Learned estimates of DFT results.

With ML-r²SCAN+rVV10, we obtain for monoclinic Cr$_2$Ti$_9$Sb$_2$Te$_{16}$Se$_2$ in #10 a mean acoustic wave velocity of 2.30 km/s.